amorphous Ga37Pd39Si24 at 2.629 g/cm³ was studied in ML-r2SCAN+rVV10 (remark: a learned potential made the glass; the potential biases the coordination), where its average coordination number Z equals 5.8.

non-crystalline Co64Fe12P19Ni5 was studied in ML-r²SCAN (remark: a learned potential made the glass), where its average coordination number Z equals 12.1.

non-crystalline Ca74Ti19Fe7 was studied in ML-r²SCAN (remark: a learned potential made the glass), where its average coordination number Z equals 12.2.

amorphous C59Co31H10 at 1.862 g/cm³ was studied in ML-r2SCAN+rVV10 (remark: a learned potential made the glass; the potential biases the coordination), where its average coordination number Z equals 4.8.

Within ML-r2SCAN+rVV10, Sn30Mg34Te36 glass (remark: a learned potential made the glass) is found to have an average coordination number Z of 4.6.

Within ML-r2SCAN+rVV10, Sb45Se42Ti13 glass (remark: a learned potential made the glass) is found to have an average coordination number Z of 3.3.

Ge39As39P5Te17 glass was studied in ML-r2SCAN+rVV10 (remark: a learned potential made the glass), where its average coordination number Z equals 3.2.

Within ML-r2SCAN+rVV10, S9Ga56Te35 glass (remark: a learned potential made the glass) is found to have an average coordination number Z of 3.6.

Within ML-r2SCAN+rVV10, amorphous Ge37Si17P9Te37 (remark: a learned potential made the glass) is found to have an average coordination number Z of 3.2.

non-crystalline Sr39Si32Al29 was studied in ML-r²SCAN (remark: a learned potential made the glass), where its average coordination number Z equals 10.2.

Within ML-r2SCAN+rVV10, Al18Se82 glass (remark: a learned potential made the glass) is found to have an average coordination number Z of 2.6.

non-crystalline Co56B20Fe15Cr9 was studied in ML-r²SCAN (remark: a learned potential made the glass), where its average coordination number Z equals 12.3.

non-crystalline Ir45Fe31B16Ta8 was studied in ML-r²SCAN (remark: a learned potential made the glass), where its average coordination number Z equals 11.6.

Ta5Te70Se25 glass was studied in ML-r2SCAN+rVV10 (remark: a learned potential made the glass), where its average coordination number Z equals 2.4.

Within ML-r2SCAN+rVV10, amorphous As15Se72S13 (remark: a learned potential made the glass) is found to have an average coordination number Z of 2.1.

Within ML-r²SCAN, non-crystalline Ni65Ta26P9 (remark: a learned potential made the glass) is found to have an average coordination number Z of 12.0.

As59Te30Se11 glass was studied in ML-r2SCAN+rVV10 (remark: a learned potential made the glass), where its average coordination number Z equals 2.6.

Within ML-r2SCAN+rVV10, Sb20Ge16Se49P15 glass (remark: a learned potential made the glass) is found to have an average coordination number Z of 2.7.

Si65N16H19 glass (2.555 g/cc) was studied in ML-r2SCAN+rVV10 (remark: a learned potential made the glass; the potential biases the coordination), where its average coordination number Z equals 3.8.

Si73W27 glass (1.911 g/cc) was studied in ML-r2SCAN+rVV10 (remark: a learned potential made the glass; the potential biases the coordination), where its average coordination number Z equals 5.2.

amorphous Al67Hf33 at 2.407 g/cm³ was studied in ML-r2SCAN+rVV10 (remark: a learned potential made the glass; the potential biases the coordination), where its average coordination number Z equals 7.7.

Within ML-r2SCAN+rVV10, amorphous Ga27Sb41Se32 (remark: a learned potential made the glass) is found to have an average coordination number Z of 3.3.

Within ML-r2SCAN+rVV10, Ge7Se85Te8 glass (remark: a learned potential made the glass) is found to have an average coordination number Z of 2.1.

Within ML-r2SCAN+rVV10, Ge39Al32Te29 glass (remark: a learned potential made the glass) is found to have an average coordination number Z of 3.8.

Ag37Se63 glass was studied in ML-r2SCAN+rVV10 (remark: a learned potential made the glass), where its average coordination number Z equals 4.4.

Within ML-r2SCAN+rVV10, As6Se64Te30 glass (remark: a learned potential made the glass) is found to have an average coordination number Z of 2.1.

Within ML-r²SCAN, non-crystalline Ni41Fe39P11Si9 (remark: a learned potential made the glass) is found to have an average coordination number Z of 12.2.

amorphous Si46C54 at 2.208 g/cm³ was studied in ML-r2SCAN+rVV10 (remark: a learned potential made the glass; the potential biases the coordination), where its average coordination number Z equals 3.7.

Within ML-r2SCAN+rVV10, amorphous As25Ge12Se63 (remark: a learned potential made the glass) is found to have an average coordination number Z of 2.5.

Sb53Ge21S26 glass was studied in ML-r2SCAN+rVV10 (remark: a learned potential made the glass), where its average coordination number Z equals 3.0.

In46Sb30Se24 glass was studied in ML-r2SCAN+rVV10 (remark: a learned potential made the glass), where its average coordination number Z equals 3.9.

Within ML-r2SCAN+rVV10, Sb53Sc23Te24 glass (remark: a learned potential made the glass) is found to have an average coordination number Z of 4.5.